Properties predicted by machine learning for possibly hypothetical materials (not simulated directly):

Calculations on Nb migration by the interstitial mechanism in Nd4Nb3In6O21 (P42/m) (charge: 2, path: the easiest) with ML-HSE06 on a learned potential's paths yield a diffusion barrier of 1.85 eV.